{"formula": "MnAlAsTe", "sg": "R3m", "case": "at 300 K", "xc": "ML-r2SCAN+rVV10", "κ_lat without phonon-isotope scattering [W m-1 K-1]": 16}
{"formula": "orthorhombic ordered FeIn2.5Ga0.5", "sg": "#55", "xc": "ML-r2SCAN", "bulk modulus [GPa]": 68}
{"formula": "Bi2Ge2O7", "sg": "P41212", "xc": "ML-r2SCAN", "remark": "without LO-TO splitting", "top zone-centre optical mode [cm-1]": 848}
{"formula": "amorphous Se46Ga32W22 oxide", "xc": "ML-r2SCAN+rVV10", "remark": "a learned potential made the glass", "elastic modulus [GPa]": 40}
{"formula": "rhombohedral Na2SnTeO6", "sg": "#146", "case": "neutral O-site vacancy, O-rich limit", "xc": "ML-r2SCAN", "defect formation enthalpy ΔH_f [eV]": 3.0}
{"formula": "tetragonal Sr2Mg7ZnO10", "sg": "#139", "xc": "ML-r2SCAN+rVV10", "predicted E_g [eV]": 3.4}
{"formula": "BaAgMo2H3F10", "sg": "C2/c", "xc": "ML-r2SCAN+U and HSE06", "high-frequency relative permittivity": 2.4}
{"formula": "tetragonal Zn11Sn3As4Sb2O10", "sg": "#119", "case": "(1110) face", "xc": "ML-r2SCAN+rVV10", "workfunction [eV]": 4.6}
{"formula": "triclinic AgTiSi2O6", "sg": "#2", "xc": "ML-r2SCAN+U", "remark": "without LO-TO splitting", "top zone-centre optical mode [cm-1]": 1069}
{"formula": "tetragonal Ti6NbCo3Pd4", "sg": "#99", "xc": "ML-r2SCAN", "shear modulus G [GPa]": 56}
{"formula": "Pd5In2Ga", "sg": "Pbam", "xc": "ML-r2SCAN", "Drude plasma frequency [eV]": 4.4}
{"formula": "rhombohedral In4C3N", "sg": "#166", "case": "(10-11) face", "xc": "ML-RPBE", "E_ads(H) from RPBE [eV]": -0.5}
{"formula": "Mg3ZnO4", "sg": "P-43m", "case": "O on Zn's site, in the growth that favours it most", "xc": "ML-r2SCAN with HSE06 band edges", "remark": "further charges may be stable", "formation energy with the Fermi level at midgap [eV]": 5.1}
{"formula": "monoclinic BeMnAlBO6", "sg": "#14", "xc": "ML-HSE06", "high-frequency relative permittivity": 4.5}
{"formula": "orthorhombic MnZrAu14", "sg": "#38", "xc": "ML-r2SCAN", "Drude plasma frequency [eV]": 4.5}
{"formula": "monoclinic Na3PuV2S6", "sg": "#12", "xc": "ML-r2SCAN", "bulk modulus [GPa]": 54}
{"formula": "hexagonal Ba6PS2I3", "sg": "#194", "xc": "ML-HSE06", "predicted E_g [eV]": 0.0}
{"formula": "rhombohedral RaZn2P4", "sg": "#155", "xc": "ML-r2SCAN", "enthalpy of formation [eV/atom]": -0.6}
{"formula": "NiSb2(010) deposited on Bi2Te2S(0001)", "xc": "ML-r2SCAN+rVV10 with HSE06 band edges", "remark": "this method failed a lab check", "E_c − E_F at the interface [eV]": -0.5}
{"formula": "Lu/F-terminated diamond(110) interface", "xc": "ML-r2SCAN", "interfacial energy [J/m2]": -5.8}
{"formula": "GeSiS3", "sg": "P21/c", "case": "Sb on Ge's site", "xc": "ML-DD-RSH-CAM", "remark": "further charges may be stable", "donor level (+/0) above E_v [eV]": 2.2}
{"formula": "monoclinic Ca3ScAlSb4", "sg": "#9", "case": "C atom occupying a Sb lattice site", "xc": "ML-HSE06", "remark": "further charges may be stable", "acceptor ionization energy (0/−) [eV]": 0.0}
{"formula": "monoclinic C14H16ClNO2", "sg": "#4", "xc": "ML-r2SCAN+rVV10", "hole effective mass m_h* [m_0]": 11}
{"formula": "Hf12InSbPN15", "sg": "P21/m", "xc": "ML-HSE06", "high-frequency relative permittivity": 8}